- GdErCuAgS4 [P3121]: ML-r2SCAN meta-GGA electronic dielectric constant 7.38
- orthorhombic Ca$_{2}$GaSbS$_{5}$ [Pnma, no. 62]: ML-r2SCAN meta-GGA high-frequency dielectric constant ε$_{∞}$ (r2SCAN) 6.37
- orthorhombic ThZr$_{3}$S$_{8}$ [Cmm2, no. 35]: ML-HSE06 hybrid DFT electronic dielectric constant 6.88
- cubic CsH [Fm$\bar{3}$m, no. 225]: ML-r2SCAN meta-GGA electronic dielectric constant 2.91
- cubic Ra$_{2}$InRuO$_{6}$ [Fm$\bar{3}$m, no. 225]: ML-r2SCAN and HSE06 electronic dielectric constant 5.32
- tetragonal ZnSiAs$_{2}$ [I$\bar{4}$2d, no. 122]: ML-r2SCAN meta-GGA electronic dielectric constant 11.0
- tetragonal Li$_{2}$Mn$_{2}$OSF$_{8}$ [P4/n, no. 85]: ML-r2SCANh electronic dielectric constant 2.22
- Ba3ZnIrO6 [P-1]: ML-HSE06 hybrid DFT electronic dielectric constant 4.55
- NaZnSnSb [I-43m]: ML-r2SCAN and r2SCAN+rVV10 electronic dielectric constant 22.2
- GaRuO3 [R32]: ML-HSE06, on the structure from r2SCAN high-frequency dielectric constant (HSE06) 6.81
- monoclinic ordered HgBr$_{1.2}$Cl$_{0.8}$ [C2, no. 5]: ML-HSE06 hybrid DFT electronic dielectric constant 3.94
- monoclinic CuIn$_{2}$Si$_{2}$N$_{5}$ [P2$_{1}$, no. 4]: ML-r2SCANh electronic dielectric constant 5.46